Surrogate-model predictions for known or invented materials

We ran ML-r2SCAN on orthorhombic Al₅MoRu₆ (Cmmm) and found that its product of resistivity and electron mean free path along the most favourable axis is 11 ×10⁻¹⁶ Ω m². We ran ML-r2SCAN on tetragonal Ba₂Pt₃Si₄V (P4̄m2) and found that its product of resistivity and electron mean free path along the most favourable axis is 22 ×10⁻¹⁶ Ω m². We ran ML-r2SCAN on monoclinic AsGe₃La₂Pt₂ (P2₁/m) and found that its product of resistivity and electron mean free path along the most favourable axis is 18 ×10⁻¹⁶ Ω m². We ran ML-r2SCAN on tetragonal B₂GaNi₆ (P4/ncc) and found that its product of resistivity and electron mean free path along the most favourable axis is 13 ×10⁻¹⁶ Ω m². We ran ML-r2SCAN+rVV10 on trigonal BrCl₇Sc₃ (P3m1) and found that its product of resistivity and electron mean free path along the most favourable axis is 54 ×10⁻¹⁶ Ω m². When trigonal Al₃InTe₂ (P3̄m1) is calculated with ML-r2SCAN+rVV10, the product of resistivity and electron mean free path along the most favourable axis is 25 ×10⁻¹⁶ Ω m². When tetragonal InRh₂Zn₃ (P4mm) is calculated with ML-r2SCAN, the product of resistivity and electron mean free path along the most favourable axis is 12 ×10⁻¹⁶ Ω m². We ran ML-r2SCAN on monoclinic Al₂Au₃Ca₂ (C2/m) and found that its product of resistivity and electron mean free path along the most favourable axis is 12 ×10⁻¹⁶ Ω m².